Crystal & Symmetry & Theory & Remark & Gap slope with pressure [meV/GPa] \\
\hline
Sr3Sn4P6 & P21/m & ML-r²SCAN & - & -30 \\
MgTeO4 & Pnma & ML-r²SCAN & - & 33 \\
TlInH6N2F6 & Aem2 & ML-r2SCAN+rVV10 & - & -14 \\
Cu2LaO4 & C2/c & ML-r²SCAN & - & -4 \\
Bi5Li5Sr3Ba2 & Pnma & ML-r²SCAN & - & -29 \\
TiMgO3 & R3c & ML-r²SCAN & - & 8 \\
SrRuLu2O6 & R-3 & ML-r²SCAN & - & -3 \\
AlSm3SiO8 & R-3 & ML-r²SCAN & 4f levels left out & 7 \\
In2GeMoO8 & Cmmm & ML-r²SCAN & - & 10 \\
NdOS & Cmce & ML-r²SCAN & 4f levels left out & 9 \\
ReAc2Ba2Se2O13 & P212121 & ML-r²SCAN & - & 1 \\
SnRh2CaO6 & R3 & ML-r²SCAN & - & 16 \\
Pb3RhAl6PrS15 & Fddd & ML-r²SCAN & 4f levels left out & -7 \\
Hf2In2Co2GeSe6O5 & P-1 & ML-r2SCAN+U & - & -9 \\
CoHgPbCl6 & P-31c & ML-r2SCAN+U & - & -61 \\
ScRbHAsP2O9 & P-1 & ML-r²SCAN & - & 38 \\
C6I12Cl2SnS2 & Cc & ML-r2SCAN+rVV10 & - & -87 \\
KSc3(SO4)2(OH)6 & R-3m & ML-r2SCAN+U & - & 22 \\
CaV4O8 & Cmm2 & ML-r2SCAN+U & - & -17 \\
Ag2BeS2 & P-3m1 & ML-r²SCAN & - & 18 \\
Sc3TmO6 & P-1 & ML-r²SCAN & 4f levels left out & 10 \\
Fe2MnAs3P6O24 & P1 & ML-r2SCAN+U & - & 1 \\
Ta2FeSb3P6O24 & P1 & ML-r2SCAN+U & - & 1 \\
DyCuO3 & Pnma & ML-r2SCAN+U & 4f levels left out & -2 \\
PbIn2GeO6 & R3 & ML-r2SCAN+U & - & 24 \\
Zn4Te3S & P-43m & ML-r²SCAN & - & 53 \\
V2Lu2O7 & P1 & ML-r2SCAN+U & - & -10 \\
Cs3Co2Br9 & P63/mmc & ML-r2SCAN+U+rVV10 & - & -67 \\
CaCuTe2O6 & C2/c & ML-r²SCAN & - & -7 \\
PtB4O7 & Cmcm & ML-r²SCAN & - & 14 \\
CrAlSe3 & R-3 & ML-r²SCAN & - & 0 \\